Formula	Space group	System	Theory	Remark	Result
AgEuP	P-62m	Ag–Eu antisite pair, charge: 0	ML-r2SCAN	-	swap energy ΔE<sub>swap</sub> for two nearby atoms 2.3 eV
BO<sub>6</sub>TaTi	Pna2<sub>1</sub>	-	ML-HSE06	without LO-TO splitting	maximum zone-center phonon frequency (no LO-TO splitting) 1144 cm^-1
Mg2Cd5TeSe4O2	P212121	F on Se's site	ML-r2SCAN with HSE06 band edges	further charges may be stable	acceptor ionization energy (0/1-) 1.5 eV
amorphous SnO<sub>2</sub>–WO<sub>3</sub>–In<sub>2</sub>O<sub>3</sub> (68.8 mol% SnO<sub>2</sub>, 27.1 mol% WO<sub>3</sub>, 4.2 mol% In<sub>2</sub>O<sub>3</sub>)	-	-	ML-r2SCAN	a learned potential made the glass	static dielectric constant 14
CuIO<sub>7</sub>Se	P1	-	ML-r2SCAN+rVV10	-	formation energy per atom -0.5 eV/atom
CrF<sub>7</sub>Pb<sub>2</sub>	P2<sub>1</sub>/c	-	ML-r2SCAN+U	-	hole eff. mass 10 mₑ
thorium mononitride (100) (Fm-3m) on top of scandium(III) telluride (001) (Fddd)	-	-	ML-r2SCAN+rVV10	this method failed a lab check	work of interfacial separation 1.3 J/m^2
amorphous SiO<sub>2</sub>/HfO<sub>2</sub> stack with an oxide layer whose cations are 50% calcium and 50% ytterbium	-	-	ML-r2SCAN	a learned potential made the glass; this method failed a lab check; the HfO2 is largely crystalline	Vth change -0.60 V
CuPd(110) deposited on ε-TaN-structured tantalum nitride (11−20)	-	-	ML-r2SCAN+rVV10	this method failed a lab check	work of separation (WoS) 2.3 J/m^2
Al<sub>3</sub>Co<sub>3</sub>F<sub>21</sub>La	Cmc2<sub>1</sub>	vanadium on the Co site	ML-DD-RSH-CAM	further charges may be stable	(1+/0) donor level above the valence band 4.0 eV
Ba<sub>5</sub>Sb<sub>4</sub>(100) (Cmce) on top of Ba<sub>2</sub>ZrO<sub>4</sub>(001) (I4/mmm)	-	-	ML-r2SCAN+rVV10	this method failed a lab check	work of interfacial separation 0.5 J/m^2
Hg0.5625Mg0.4375S/Al0.625Ga0.375As0.75Sb0.25 on GaAs(001)	-	-	ML-HSE06 + spin-orbit coupling	this method failed a lab check	valence-band offset (Hg<sub>0.5625</sub>Mg<sub>0.4375</sub>S minus Al<sub>0.625</sub>Ga<sub>0.375</sub>As<sub>0.75</sub>Sb<sub>0.25</sub>) -1.4 eV
LaP<sub>3</sub>Si	P2<sub>1</sub>/c	Se on the P site	ML-r2SCAN with HSE06 band edges	further charges may be stable	(1+/0) donor level above the valence band 1.2 eV
Be<sub>4</sub>Ge<sub>11</sub>Hf<sub>9</sub>Zr<sub>12</sub>	P4mm	(211)-oriented surface	ML-r2SCAN	-	γ<sub>surf</sub> 2.0 J/m^2
CSc<sub>2</sub>Sn MAX phase	-	(0001)-oriented surface	ML-RPBE	-	E<sub>ads</sub>(N) from RPBE -2.0 eV
gallium arsenide/In<sub>0.3125</sub>Al<sub>0.6875</sub>As<sub>0.9375</sub>P<sub>0.0625</sub> on a (110) GaAs substrate	-	-	ML-HSE06 + spin-orbit coupling	this method failed a lab check	conduction-band offset (In<sub>0.3125</sub>Al<sub>0.6875</sub>As<sub>0.9375</sub>P<sub>0.0625</sub> minus GaAs) 0.1 eV
Cu<sub>2</sub>MoO<sub>4</sub>	Fddd	C in an interstitial position	an ML model of the study of a defect (r2SCAN, against HSE06's band edges)	further charges may be stable	defect formation enthalpy at mid-gap E<sub>F</sub> under the growth conditions most favourable to the defect 4.6 eV
P213 ZrOS(100) on P4/nmm Bi2OS2(001)	-	-	ML-r2SCAN+rVV10	this method failed a lab check	work of interfacial separation 1.2 J/m^2
La<sub>2</sub>MoO<sub>21</sub>Pb<sub>7</sub>Sr<sub>3</sub>	P-1	-	ML-r2SCANh	-	formation energy per atom -2.0 eV/atom
Pt<sub>4</sub>Ru<sub>5</sub>	I4/mmm	-	ML-r2SCAN	-	modulus of rigidity (G) 158 GPa
amorphous Al<sub>2</sub>O<sub>3</sub>–GeO<sub>2</sub>–TiO<sub>2</sub> (27.4 mol% Al<sub>2</sub>O<sub>3</sub>, 38.2 mol% GeO<sub>2</sub>, 34.4 mol% TiO<sub>2</sub>)	-	-	an ML model of a learned potential	-	density ρ 3.5 g/cm³
Al	Fm-3m	dilute Si solute	ML-r2SCAN	-	solution energy relative to the elemental solute 0.7 eV
GeI	R-3m	-	ML-r2SCAN	-	ion-clamped dielectric constant 10
YBiO3	Pnma	(001) surface	ML-r2SCAN	-	ionization potential (IP) 4.9 eV